According to an ML model of the study of a defect (r2SCAN, against HSE06's band edges, with one trapped carrier's self-interaction removed), fluorine in an interstitial position in cubic Zn<sub>2</sub>GeO<sub>3</sub> [Fm-3c] (remark: further charges may be stable) has a defect's formation energy in mid-gap, under the growth that favours it of 0.64 eV.
At the ML-r2SCAN with HSE06 band edges level, a sodium atom occupying a beryllium lattice site in orthorhombic Zn<sub>3</sub>BeO<sub>4</sub> [Pmn2<sub>1</sub>] (at the chemical potential limit most favorable to the defect) (remark: further charges may be stable) shows a formation energy with Fermi level in mid gap of 1.70 eV.
According to ML-r2SCAN with HSE06 band edges, S on N's site in Zr2N2S [P-3m1] (in the growth that favours it most) (remark: further charges may be stable) has a formation energy with Fermi level in mid gap of 1.49 eV.
At the ML model of the study of a defect (r2SCAN, against HSE06's band edges, with one trapped carrier's self-interaction removed) level, a lithium atom occupying a strontium lattice site in monoclinic Sr<sub>2</sub>PtTiO<sub>6</sub> [P2<sub>1</sub>/c] (remark: further charges may be stable) shows a defect's formation energy in mid-gap, under the growth that favours it of 1.21 eV.
According to ML-r2SCAN with HSE06 band edges, antisite sulfur on the selenium sublattice in rhombohedral Mg<sub>5</sub>SeS<sub>4</sub> [R-3m] (at the chemical potential limit most favorable to the defect) (remark: further charges may be stable) has a formation energy with Fermi level in mid gap of -0.14 eV.
According to ML-r2SCAN with HSE06 band edges, the oxygen vacancy in orthorhombic yttrium monoaluminate (YAlO<sub>3</sub>) [Pnma] (at the chemical potential limit most favorable to the defect) (remark: further charges may be stable) has a formation energy with Fermi level in mid gap of 0.67 eV.
At the ML-r2SCAN with HSE06 band edges level, Br on O's site in ZnO [F-43m] (in the growth that favours it most) (remark: further charges may be stable) shows a formation energy with Fermi level in mid gap of 0.09 eV.
At the ML-r2SCAN+rVV10 with HSE06 band edges level, a vanadium atom occupying a tin lattice site in rhombohedral stannic sulfide (SnS<sub>2</sub>) [R-3m] (at the chemical potential limit most favorable to the defect) (remark: further charges may be stable) shows a formation energy with Fermi level in mid gap of 0.84 eV.
At the ML-r2SCAN with HSE06 band edges level, antisite sulfur on the selenium sublattice in orthorhombic GeSeS<sub>3</sub> [Pna2<sub>1</sub>] (at the chemical potential limit most favorable to the defect) (remark: further charges may be stable) shows a formation energy with Fermi level in mid gap of -0.01 eV.
According to ML-r2SCAN with HSE06 band edges, the point defect Mg_{Li} in RbLi2BO3 [Pmmn, orthorhombic] (in the growth that favours it most) (remark: further charges may be stable) has a formation energy with Fermi level in mid gap of 0.17 eV.
At the ML-r2SCAN with HSE06 band edges level, Zr on Lu's site in LuTaO4 [P2/c] (in the growth that favours it most) (remark: further charges may be stable) shows a formation energy with Fermi level in mid gap of -1.25 eV.
At the ML-r2SCAN+rVV10 with HSE06 band edges level, a cadmium self-interstitial in trigonal MgCdSe<sub>2</sub> [P3m1] (at the chemical potential limit most favorable to the defect) (remark: further charges may be stable) shows a formation energy with Fermi level in mid gap of 1.05 eV.
At the ML-r2SCAN+rVV10 with HSE06 band edges level, the gallium vacancy in monoclinic GaPTe<sub>3</sub> [P2<sub>1</sub>/c] (at the chemical potential limit most favorable to the defect) (remark: further charges may be stable) shows a formation energy with Fermi level in mid gap of 0.88 eV.
At the ML-r2SCAN with HSE06 band edges level, antisite copper on the iron sublattice in orthorhombic Al<sub>2</sub>Fe<sub>2</sub>Cu<sub>4</sub>Si<sub>2</sub>S<sub>11</sub> [Pmn2<sub>1</sub>] (at the chemical potential limit most favorable to the defect) (remark: further charges may be stable) shows a formation energy with Fermi level in mid gap of 0.00 eV.
At the ML-r2SCAN with HSE06 band edges level, S vacancy in Bi4Au4S9 [Pnma] (in the growth that favours it most) (remark: further charges may be stable) shows a formation energy with Fermi level in mid gap of 0.79 eV.
At the ML model of the study of a defect (r2SCAN+rVV10, against HSE06's band edges) level, hydrogen in an interstitial position in tetragonal Rb<sub>2</sub>Na<sub>2</sub>TeSe [P4mm] (remark: further charges may be stable) shows a defect's formation energy in mid-gap, under the growth that favours it of 1.85 eV.